Estimates, from a fitted model

Columns: ML-estimated total thermal conductivity [W/(cm K)]; ML-estimated Debye characteristic temperature [kelvins]; ML-estimated average atomic volume [Å³]
Tl3NbSe4: 0.0035, 120, 30
ZnSiNb2: 0.19, 420, 15.9
RbK2I3: 0.015, 120, 46
Li0.72Ag0.28InSe2: 0.017, 200, 26
TbIn3Se6: 0.0069, 200, 26
BiAgSF2: 0.0057, 210, 17.6
Sn2Pd2Zn3Y6Sb: 0.10, 270, 23
Sn2K2O5: 0.042, 370, 15.6
Li0.86Ag0.14InSe2: 0.022, 210, 25
Co3Sn0.15In1.85S2: 0.024, 350, 15.9
CsLiSe (P4/nmm): 0.010, 190, 29
LuHO2: 0.042, 370, 10.6
TbSiHO4: 0.030, 500, 11.1
AgSbO2: 0.013, 210, 16.2
Ag3SbO3: 0.0067, 160, 15.6
Y2Yb2Lu2Si6O21: 0.044, 500, 12.7